# Approximate values from a learned model for materials that may not exist

## BaSr3Mg8Cd8Te20 (P-4m2)
ML-r²SCAN+rVV10, averaged at 300 K results
average hole effective mass: 0.8 m_0

## PmPd7H2 (111) surface (Fm-3m)
ML-RPBE results
H adsorption energy (RPBE): -0.5 eV

## Ba2AgP (Fm-3m)
ML-r²SCAN+rVV10 results
B0: 38 GPa

## Rb2HgO2 (001)/CeO2 (110) junction
ML-r²SCAN+rVV10 with HSE06 band edges results
valence band step from the substrate to the film: 0.2 eV

## β-AlInxGa1−xO3 (x = 0.5)–β-Al1.25In0.25Ga0.5O3 heterointerface grown on β-Ga2O3(010)
an ML model of a dielectric-dependent hybrid + spin-orbit coupling results
remark: this method failed a lab check
conduction band step from the first layer to the second layer: 0.7 eV

## B6O (R-3m), N on O's site
ML-r²SCAN with HSE06 band edges results
remark: further charges may be stable
transition level ε(0/-1) measured from the VBM: 1.4 eV

## AlInP2 (112) [zincblende (110)]/CaMg2N2 (0001)
ML-r²SCAN+rVV10 results
remark: this method failed a lab check
W_sep: 0.9 J m-2

## a-Ni-Fe-B-W (30 at.% Fe, 15 at.% B and 15 at.% W, balance Ni)
ML-r2SCAN results
remark: a learned potential made the glass; the modulus is about 15% above a fully relaxed glass's
Young's modulus: 159 GPa

## Zn3TiN4 (Cmmm)
ML-r2SCAN results
electron-phonon resistivity at 300 K: 47 μΩ·cm

## Sr4Al2O6(O2) (P21/c)
ML-r²SCAN and HSE06 results
static relative permittivity: 12

## AgSc(CO3)2 (C2/c)
ML-r2SCAN results
static relative permittivity: 10

## Cu2RhAu12 (P213)
ML-r2SCAN results
ΔHf: 0.0 eV/atom